Rh4Ir3Cu2Mg18C (I-4m2, No. 119) was studied in ML-r2SCAN, where its maximum ρλ over the transport axes equals 26.5 ×10⁻¹⁶ Ω m². Within ML-r2SCAN shifted to the HSE06 gap, PtPd3Cs2O6 (R-3m, No. 166) is found to have an estimated excess of the optical onset over the energy gap of 0.138 eV. In2SrSe4 (Fddd, No. 70) was studied in ML-r2SCANh, where its magnetization M equals 0.000 μB per atom. Within ML-r2SCAN+rVV10, VTi2Te6 (C2/m, No. 12) is found to have a ρ_0 × λ of 43.5 ×10⁻¹⁶ Ω m². Within ML-r2SCAN, Rh6Hg4In5Ho (Cmmm, No. 65) is found to have an Im ε_inter at ħω = 3 eV of 11.5. Cu10Fe5Ta3Sb2O30 (P-1, No. 2) was studied in ML-r2SCAN+U, where its longitudinal acoustic velocity equals 6.38 km s⁻¹. Within ML-r2SCAN, Y3Ga5Si (P-62m) is found to have an electronic DOS g(E_F) of 0.326 per eV per atom. Within ML-r2SCAN, BaSb2As2O7 (R32, No. 155) is found to have a maximum longitudinal piezoelectric strain coefficient of 5.1 pC/N. Within ML-r2SCAN, AuPd2Y6 (Immm, No. 71) is found to have an Im ε_inter at ħω = 5 eV of 5.91. Within ML-r2SCAN, a neutral Ga vacancy in GaNi2N (P63/mmc, No. 194) (under gallium-rich conditions) is found to have a change in total magnetic moment of 0.00 μB. BaCeN2 (P63/mmc) was studied in ML-r2SCAN shifted to the HSE06 gap, where its zero-frequency electronic birefringence Δn(0) equals 0.097. Within ML-r2SCAN, Rb3TiMnTeS6 (P1) is found to have an energy separation to the next conduction band of the same spin of 0.12 eV. Within ML-r2SCAN with HSE06 band edges, AlGaN2(10-10) contacted by RhGe (remark: this method failed a lab check) is found to have a hole barrier height of 2.29 eV. Within ML-r2SCAN, YHfBa2S6 (Fm-3m, No. 225) is found to have a solar absorptance of an opaque sample of 78.8 %. Within ML-r2SCAN, AlGa3Ir2Sc2 (Cm, No. 8) is found to have a visible light transmission (VLT) through a 10 nm film of 29.3 %. Al3Co2Se3 (R-3, No. 148) was studied in ML-r2SCAN shifted to the HSE06 gap, where its absorption threshold for vertical transitions at α = 10 μm⁻¹ equals 1.53 eV. Within ML-r2SCAN, Cu16Y7LaSi7GeO8 (I4mm, No. 107) is found to have a minimum principal-axis bare plasma energy ħω_p,min of 1.12 eV. Within ML-r2SCAN shifted to the HSE06 gap, Be4Ag3RbF12 (Im-3, No. 204) is found to have a refractive index at 589 nm of 1.50. Pd2Ca3Sr4 (C2/m, No. 12) was studied in ML-r2SCAN, where its ρ_0 × λ equals 35.7 ×10⁻¹⁶ Ω m². Within ML-r2SCAN+rVV10, Fe4SrTe8 (C2/m, No. 12) is found to have a formation energy per atom including spin-orbit coupling of -0.28 eV atom⁻¹. Within ML-r2SCAN+rVV10, SnCuP (Pbcn, No. 60) is found to have a minimum principal-axis bare plasma energy ħω_p,min of 1.85 eV. YTa3Ge2C (F-43m, No. 216) was studied in ML-r2SCAN, where its electronic DOS g(E_F) equals 0.371 per eV per atom. Within ML-r2SCAN, InRhGe (Pnma, No. 62) is found to have a L* (CIELAB colour) of 76.0. Within ML-r2SCAN, PdPt3La4 (Pmm2, No. 25) is found to have a −Re(ε)/Im(ε) at a wavelength of 633 nm of 0.00.